{"formula": "HoTeO3Cl", "sg": "No. 62", "xc": "ML-r²SCAN shifted to the HSE06 gap", "refractive index at 589 nm": 1.89}